Surrogate-model predictions

We ran ML-predicted r2SCAN+rVV10 on a film of HoTl(110) (Pm-3m) on CuRhO2(10-14) (R-3m) (remark: this method failed a lab check: work of separation) and found that its interface separation energy is 3.62 J/m2.
We ran ML-predicted r2SCAN+rVV10 on a film of BaMg2Bi2(0001) (P-3m1) on HfSe2(0001) (P-3m1) and found that its interface separation energy is 0.38 J/m2.